Surrogate-model predictions

When Se migration by the vacancy mechanism in C (Fd-3m) (diamond-cubic, on C's site, paired with a vacancy of C, charge +2) is calculated with ML-r²SCAN, the migration barrier is 9.77 eV.